Surrogate-model predictions

| Crystal | Space group | System | Functional | Result |
|---|---|---|---|---|
| wurtzite GaN | P63mc | complex of the Nb_Ga substitutional defect and Si substituting for Ga at nearest-neighbour separation | ML-estimated HSE06 | E_B (neutral) 0.13 eV |
| α-Al2O3 | - | V_O-Na_i complex | surrogate HSE06 | equilibrium binding energy at mid-gap 0.99 eV |